Compound & Space group & Functional & Absorption of a small sphere in water (700 to 1350 nm) [μm²/μm³] \\
\hline
Pd$_{2}$SY$_{2}$ & Fdd2 & ML-DFT-r2SCAN & 6.52 \\